A fitted model's guesses for known or invented materials (not simulated directly).

ML-revTPSS gives orthorhombic Co1 Ni1 P1 (No. 62) a density of 7.84 g/cm³.

ML-r2SCAN+rVV10 predicts that monoclinic O4 Pr1 Sb1 (No. 14) has a density of 6.60 g/cm³.

ML-r2SCAN+rVV10 predicts that triclinic Ba2 C4 N2 Na12 O13 (No. 2) has a density of 3.25 g/cm³.

ML-hybrid DFT (HSE06) predicts that rhombohedral Bi3 Te1 Y5 (No. 160) has a density of 7.40 g/cm³.

ML-DFT (r2SCAN) gives monoclinic Mg2 N4 Ta1 Zr1 (No. 10) a density of 7.19 g/cm³.

ML-DFT (r2SCAN) gives monoclinic ordered Cs0.5Rb0.5TaP2O8 (No. 15) a density of 4.07 g/cm³.

ML-r2SCAN+rVV10 predicts that orthorhombic As2 Sc4 Sn1 (No. 25) has a density of 4.96 g/cm³.

ML-DFT (r2SCAN) gives orthorhombic Mn1 Pd6 Pt5 (No. 71) a density of 15.4 g/cm³.

ML-DFT (r2SCAN) gives orthorhombic B1 Ta4 (No. 63) a density of 15.9 g/cm³.

ML-DFT (r2SCAN) predicts that cubic B1 Ru6 W2 (No. 225) has a density of 13.6 g/cm³.

ML-r2SCAN+rVV10 predicts that monoclinic Ba1 Cl3 (No. 11) has a density of 3.57 g/cm³.

ML-DFT (r2SCAN) gives orthorhombic Pb3 Pd5 (No. 57) a density of 12.7 g/cm³.